Estimated by a model fitted to DFT

I4/mmm VNi3(001) on Pmmn Cu3Al(001); surrogate r²SCAN+rVV10; work of separation 3.82 J/m²
R3m MoS2(0001) on P63mc InN(11-20); surrogate r²SCAN+rVV10; work of separation 0.46 J/m²
monoclinic Pt₅Se₄(001) on top of cubic ScPtSb(110); surrogate r²SCAN+rVV10 (remark: this method failed a lab check: work of separation); work of separation 1.8 J/m²
Fm-3m Pd(111) on P-62m Pd2Si(11-21); surrogate r²SCAN+rVV10; work of separation 3.89 J/m²
cubic FeSi(100) on top of cubic GeTe(100); surrogate r²SCAN+rVV10; work of separation 2.25 J/m²
trigonal TiS₂(0001) on top of cubic SrCl₂(111); surrogate r²SCAN+rVV10; work of separation 0.22 J/m²
Ca(111) on NaTaO3(120) (orthorhombic perovskite structure); surrogate r²SCAN+rVV10 (remark: this method failed a lab check: a work of adhesion's change between two substrates); work of separation 1.36 J/m²
hexagonal Dy(0001) on top of hexagonal CaAgP(0001); surrogate r²SCAN+rVV10 (remark: this method failed a lab check: work of separation); work of separation 1.89 J/m²